Surrogate-model predictions:

crystal; space group; system; method; ionization energy [eV]
orthorhombic copper gallium sulfide(010) surface; Pca21; from the bulk band edges; ML-r²SCAN; 5.34